Formula	Theory	Remark	Schottky barrier Φn [eV]
1L-SnS2 supported on TaSe2	ML-r2SCAN+rVV10 with HSE06 band edges	this method failed a lab check	0.65
1L-GaTe supported on TiSe2	ML-r2SCAN+rVV10 with HSE06 band edges	this method failed a lab check	1.67
1L-GeS supported on PtTe2	ML-r2SCAN+rVV10 with HSE06 band edges	this method failed a lab check	1.18
1L-ZrS2 supported on Pt3Sn(111)	ML-r2SCAN+rVV10 with HSE06 band edges	this method failed a lab check	0.47
1L-PdSe2 supported on Co(0001)	ML-r2SCAN+rVV10 with HSE06 band edges	this method failed a lab check	1.05
1L-Bi2Se3 supported on ZrTe2	ML-r2SCAN+rVV10 with HSE06 band edges	this method failed a lab check	-0.36
monolayer InSe on TaN(110)	ML-r2SCAN+rVV10 with HSE06 band edges	this method failed a lab check	0.99
1L-ZrNCl supported on Nb(110)	ML-r2SCAN+rVV10 with HSE06 band edges	this method failed a lab check	-0.15
1L-GaSe supported on W(110)	ML-r2SCAN+rVV10 with HSE06 band edges	this method failed a lab check	1.14
1L-GaTe supported on TiTe2	ML-r2SCAN+rVV10 with HSE06 band edges	this method failed a lab check	1.33
1L-phosphorene supported on TaN(100)	ML-r2SCAN+rVV10 with HSE06 band edges	this method failed a lab check	0.36
monolayer WS2 on MoSi2(110)	ML-r2SCAN+rVV10 with HSE06 band edges	this method failed a lab check	0.47
monolayer ZrNCl on Fe(110)	ML-r2SCAN+rVV10 with HSE06 band edges	this method failed a lab check	0.07
1L-ZrNCl supported on ZrSiS	ML-r2SCAN+rVV10 with HSE06 band edges	this method failed a lab check	0.34
1L-PtSe2 supported on Os(0001)	ML-r2SCAN+rVV10 with HSE06 band edges	this method failed a lab check	1.14
1L-MoSSe (S side down) supported on Pb(111)	ML-r2SCAN+rVV10 with HSE06 band edges	this method failed a lab check	0.24
monolayer ZrS3 on HfSiS	ML-r2SCAN+rVV10 with HSE06 band edges	this method failed a lab check	0.19
1L-arsenene supported on Ga(010)	ML-r2SCAN+rVV10 with HSE06 band edges	this method failed a lab check	0.72
monolayer WSi2N4 on PdTe2	ML-r2SCAN+rVV10 with HSE06 band edges	this method failed a lab check	1.73
1L-WSe2 supported on Cu(111)	ML-r2SCAN+rVV10 with HSE06 band edges	this method failed a lab check	0.65
1L-WSSe (Se side down) supported on Ag(100)	ML-r2SCAN+rVV10 with HSE06 band edges	this method failed a lab check	0.76
1L-GeS supported on Zn(10-10)	ML-r2SCAN+rVV10 with HSE06 band edges	this method failed a lab check	0.94
1L-SnSe2 supported on RhTe2	ML-r2SCAN+rVV10 with HSE06 band edges	this method failed a lab check	0.17
1L-ZrS2 supported on ZrSiTe	ML-r2SCAN+rVV10 with HSE06 band edges	this method failed a lab check	0.29
1L-SnS2 supported on HfN(100)	ML-r2SCAN+rVV10 with HSE06 band edges	this method failed a lab check	0.20
1L-InSe supported on TiSe2	ML-r2SCAN+rVV10 with HSE06 band edges	this method failed a lab check	1.34
1L-TiS3 supported on NbS2	ML-r2SCAN+rVV10 with HSE06 band edges	this method failed a lab check	0.96
1L-SnO supported on HfTe2	ML-r2SCAN+rVV10 with HSE06 band edges	this method failed a lab check	2.63
monolayer MoTe2 on Ti2CCl2	ML-r2SCAN+rVV10 with HSE06 band edges	this method failed a lab check	0.96
monolayer SnS2 on Pb(100)	ML-r2SCAN+rVV10 with HSE06 band edges	this method failed a lab check	0.18
1L-ZrS2 supported on PtTe	ML-r2SCAN+rVV10 with HSE06 band edges	this method failed a lab check	0.29
1L-antimonene supported on Cu(110)	ML-r2SCAN+rVV10 with HSE06 band edges	this method failed a lab check	0.67